# ML estimates for possibly hypothetical materials (not simulated directly)

| formula | symmetry | functional | remark | ω_max(Γ) [1/cm] |
|---|---|---|---|---|
| Gd6Ta3TlTeO21 | R-3 | ML-DFT (r2SCAN) | without LO-TO splitting | 803 |
| monoclinic GdAsO4 | C2/c | ML-DFT (r2SCAN) | without LO-TO splitting | 844 |
| tetragonal Ba4SrPb5O15 | P4/mmm | ML-DFT (r2SCAN) | without LO-TO splitting | 634 |
| tetragonal CuSrTiO4 | I4mm | ML-DFT (r2SCAN) | without LO-TO splitting | 701 |
| monoclinic AlAs3O9 | Cc | ML-DFT (r2SCAN) | without LO-TO splitting | 1022 |
| rhombohedral Cd12Zn4Se15S | R3m | ML-r²SCAN+rVV10 | without LO-TO splitting | 261 |
| hexagonal Sr3Ti10Ni6O4 | P6_3/mcm | ML-DFT (r2SCAN) | without LO-TO splitting | 536 |
| monoclinic MnBe2ZrTaN5 | Cc | ML-hybrid DFT (HSE06) | without LO-TO splitting | 873 |
| tetragonal Na4BaBr6 | P4_2/nmc | ML-r²SCAN+rVV10 | without LO-TO splitting | 190 |
| monoclinic BaMo3O10 | P2_1/c | ML-r²SCANh | without LO-TO splitting | 1002 |
| monoclinic Tm2Cd2Cu2SiSe8 | C2 | ML-DFT (r2SCAN) | without LO-TO splitting | 409 |
| MnSnGeO6 | P42nm | ML-r²SCAN+U | without LO-TO splitting | 808 |